{"compound": "monoclinic lithium indium tungstate (LiInW2O8)", "space_group": "C2/c, no. 15", "method": "ML-r2SCAN", "static k value": 15.0}
{"compound": "LiH", "space_group": "Im-3m", "method": "ML-r2SCAN", "static k value": 12.1}
{"compound": "monoclinic Ti2P2Se6", "space_group": "Pc, no. 7", "method": "ML-r2SCAN and r2SCAN+rVV10", "static k value": 11.5}
{"compound": "PbU2Se5", "space_group": "P21/c", "method": "ML-r2SCAN+rVV10", "static k value": 32.9}
{"compound": "Fr8TiGe3F24", "space_group": "P-3m1", "method": "ML-r2SCAN", "static k value": 6.7}
{"compound": "monoclinic MnLiNaS2", "space_group": "C2/m, no. 12", "method": "ML-r2SCAN+U and HSE06", "static k value": 8.8}
{"compound": "monoclinic SrRb2P2O6", "space_group": "C2/m, no. 12", "method": "ML-HSE06", "static k value": 7.8}
{"compound": "DyLuCu2O4", "space_group": "P-3m1", "method": "ML-r2SCAN", "static k value": 10.7}
{"compound": "orthorhombic calcium zirconate (CaZrO3)", "space_group": "Pmn21, no. 31", "method": "ML-r2SCAN", "static k value": 32.6}
{"compound": "cubic Ba2SrAs2", "space_group": "F-43m, no. 216", "method": "ML-r2SCAN and r2SCAN+rVV10", "static k value": 11.5}
{"compound": "tetragonal RhCa10N9", "space_group": "I-4m2, no. 119", "method": "ML-r2SCAN", "static k value": 21.0}
{"compound": "triclinic Mo7RuBa24O48", "space_group": "P-1, no. 2", "method": "ML-r2SCAN and HSE06", "static k value": 31.3}